{"compound": "orthorhombic Rh4Cr3", "space_group": "Amm2, No. 38", "method": "ML-r²SCAN", "cv at 298 K [J/g·K]": 0.29}
{"compound": "AlSc3VTe8", "space_group": "R3m", "method": "ML-r²SCAN", "cv at 298 K [J/g·K]": 0.25}
{"compound": "Sc2C2O7", "space_group": "C2/c", "method": "ML-r²SCAN", "cv at 298 K [J/g·K]": 0.76}
{"compound": "monoclinic SnAg3Br7", "space_group": "Cm, No. 8", "method": "ML-r²SCAN", "cv at 298 K [J/g·K]": 0.27}